ML estimates for materials that may not exist.

Within ML-r2SCAN, an Al2VC2(112) slab [C2/m, no. 12] is found to have a surface energy of 1.46 J/m2.
Within ML-PBEsol, Bi6Cu5O12 [P-1, no. 2] is found to have a bulk modulus of 47.8 GPa.
ZrO2 (110) (polar orthorhombic hafnia structure) with a CuAu (101) overlayer was studied in ML-r2SCAN+rVV10 (remark: this method failed a lab check), where its work of separation equals 1.18 J/m².
LaYAl10Ir2 [P4/mmm, no. 123] was studied in ML-PBEsol + spin-orbit coupling, where its phonon-limited resistivity at 300 K equals 21.9 μΩ cm.
SrRhAsH [P3] was studied in ML-r2SCAN, from the Fermi surface, where its mean plasma frequency equals 2.73 eV.
a Cu3RuO6(12-32) slab [R-3, no. 148] was studied in ML-RPBE, where its adsorption energy of O by RPBE equals 2.56 eV.
Within ML-r2SCAN, Co-Sc-P glass (17 at.% Sc and 7 at.% P, balance Co) (remark: a learned potential made the glass) is found to have a formation energy of -0.14 eV/atom.
Na2Rh [I4/mcm, no. 140] was studied in ML-r2SCAN, where its energy of formation equals 0.21 eV/atom.